Estimated by a model fitted to DFT

Compound, Functional, W_sep [J/m^2]
trigonal CaI2(0001) covered by rhombohedral KLaTe2(0001), ML-predicted r²SCAN+rVV10, 0.2
hexagonal NbN(10-10) covered by fcc Ag(100), ML-predicted r²SCAN+rVV10, 1.8